Surrogate-model predictions

surrogate r2SCAN+rVV10 run on BaSnO₃(100) [Pm3̄m] with a FeAs₂(101) [Pnnm] overlayer finished: work of separation = 1.8 J/m²
surrogate r2SCAN+rVV10 run on CaSnF₆(011̄2) [R3̄] with a Zr₃AlN(001) [Cmcm] overlayer (remark: this method failed a lab check: work of separation) finished: work of separation = 3.4 J/m²
surrogate r2SCAN+rVV10 run on CdP₂(100) [Pna2₁] with a Co(100) [Fm3̄m] overlayer (remark: this method failed a lab check: work of separation) finished: work of separation = 2.6 J/m²
surrogate r2SCAN+rVV10 run on P63/mmc Hf(10-10) on P63/mmc Zr2InN(10-10) finished: work of separation = 3 J/m²
surrogate r2SCAN+rVV10 run on Fm-3m Ag(100) on P6/mmm YbSi2(11-20) finished: work of separation = 1.6 J/m²
surrogate r2SCAN+rVV10 run on Ti₄O₅(100) [I4/m] with a Gd₂BiO₂(101) [I4/mmm] overlayer finished: work of separation = 1.8 J/m²
surrogate r2SCAN+rVV10 run on TiS₂(0001) [P3̄m1] with a WSi₂(101) [I4/mmm] overlayer (remark: this method failed a lab check: work of separation) finished: work of separation = 1 J/m²
surrogate r2SCAN+rVV10 run on ZnWO₄(010) [P2/c] with a SiC₂N₄(100) [Pn3̄m] overlayer finished: work of separation = 0.8 J/m²
surrogate r2SCAN+rVV10 run on Ti₅Si₃(101̄0) [P6₃/mcm] with a MnIr(110) [P4/mmm] overlayer finished: work of separation = 4.6 J/m²
surrogate r2SCAN+rVV10 run on P63/mmc Zr3Al3C5(0001) on Fm-3m Pt(111) finished: work of separation = 4.4 J/m²
surrogate r2SCAN+rVV10 run on CaMg₂Bi₂(0001) [P3̄m1] with a W(110) [Im3̄m] overlayer (remark: this method failed a lab check: work of separation) finished: work of separation = 2 J/m²
surrogate r2SCAN+rVV10 run on K(110)/rock salt-type CaO(110) (remark: this method failed a lab check: a work of adhesion's change between two substrates) finished: work of separation = 0.6 J/m²
surrogate r2SCAN+rVV10 run on Ag₂BaSnS₄(001) [I222] with a Sc₅Ge₃(101̄1) [P6₃/mcm] overlayer (remark: this method failed a lab check: work of separation) finished: work of separation = 1.8 J/m²
surrogate r2SCAN+rVV10 run on AgScO₂(0001) [R3̄m] with a K₂Se(110) [Fm3̄m] overlayer finished: work of separation = 1.4 J/m²
surrogate r2SCAN+rVV10 run on Ag₅SbS₄(010) [Cmc2₁] with a KErS₂(101̄4) [R3̄m] overlayer finished: work of separation = 0.6 J/m²
surrogate r2SCAN+rVV10 run on F-43m BeTe(110) on I-42d ZnSiAs2(101) finished: work of separation = 0.6 J/m²
surrogate r2SCAN+rVV10 run on AgScO₂(011̄2) [R3̄m] with a TiC(100) [Fm3̄m] overlayer (remark: this method failed a lab check: work of separation) finished: work of separation = 0.8 J/m²
surrogate r2SCAN+rVV10 run on Ir(111) on Mo2N(101) (anti-anatase structure) (remark: this method has passed no lab check, and failed one on pairs that react) finished: work of separation = 4.1 J/m²
surrogate r2SCAN+rVV10 run on CaZn₂P₂(101̄1) [P3̄m1] with a MoO₃(100) [Pnma] overlayer finished: work of separation = 0.8 J/m²
surrogate r2SCAN+rVV10 run on P63/mmc Ti(0001) on Fm-3m Cs2ZrCl6(100) (remark: this method failed a lab check: work of separation) finished: work of separation = 0.4 J/m²
surrogate r2SCAN+rVV10 run on Cr₅B₃(001) [I4/mcm] with a Tl(101̄0) [P6₃/mmc] overlayer finished: work of separation = 2.3 J/m²
surrogate r2SCAN+rVV10 run on Rh(001)/CuAl2-type W₂B(101) (remark: this method has passed no lab check, and failed one on pairs that react) finished: work of separation = 6 J/m²
surrogate r2SCAN+rVV10 run on Zr₂Ni(211) [I4/mcm] with a Co₂MnAl(111) [Fm3̄m] overlayer finished: work of separation = 4.4 J/m²
surrogate r2SCAN+rVV10 run on P-3m1 Sb2Te(0001) on Pnma Pd3B(001) finished: work of separation = 1.5 J/m²
surrogate r2SCAN+rVV10 run on Nb(110) on Ti-ended Ti3SiC2(0001) (312 MAX structure) (remark: this method has passed no lab check, and failed one on pairs that react) finished: work of separation = 4.4 J/m²
surrogate r2SCAN+rVV10 run on Lu₂O₃(110) [Ia3̄] with a Na(110) [Im3̄m] overlayer (remark: this method failed a lab check: work of separation) finished: work of separation = 0.7 J/m²
surrogate r2SCAN+rVV10 run on CaO(100) [Fm3̄m] with a HgI₂(001) [P4₂/nmc] overlayer finished: work of separation = 0.3 J/m²
surrogate r2SCAN+rVV10 run on Pm-3m MgPd(100) on Fm-3m TiC(100) finished: work of separation = 3.1 J/m²
surrogate r2SCAN+rVV10 run on Pd₂B(101) [Pnnm] with a TiAl₃(112) [I4/mmm] overlayer finished: work of separation = 3.6 J/m²
surrogate r2SCAN+rVV10 run on P63/mmc ZrNi3(0001) on F-43m ErAuSn(110) (remark: this method failed a lab check: work of separation) finished: work of separation = 3.1 J/m²
surrogate r2SCAN+rVV10 run on Na₂PtO₂(010) [Immm] with a Si₃Ge(112) [P4̄m2] [diamond structure (110)] overlayer finished: work of separation = 1.2 J/m²
surrogate r2SCAN+rVV10 run on Pm-3m TaIr3(100) on I41/a BaMoO4(001) (remark: this method failed a lab check: work of separation) finished: work of separation = 2.1 J/m²